| Crystal | Space group | Case | Method | Remark | Result |
|---|---|---|---|---|---|
| Cs2UBi2Se4O9 | P1 | - | ML-r2SCAN meta-GGA | - | hole effective mass 9 m_e |
| melt-quenched amorphous W0.4Ta0.38Ti0.22O2.59 | - | - | ML-r²SCAN+rVV10 | a learned potential made the glass | density 5.9 g/cm^3 |
| Ge1 Li1 Te2 | P-1, #2 | temperature: 300 K | ML-r²SCAN+rVV10 | - | isotopically pure lattice thermal conductivity 0.9 W/(m·K) |
| Au (110)/MoSSe monolayer (S side down) | - | - | ML-r²SCAN+rVV10 with HSE06 band edges | this method failed a lab check | electron barrier height 0.4 eV |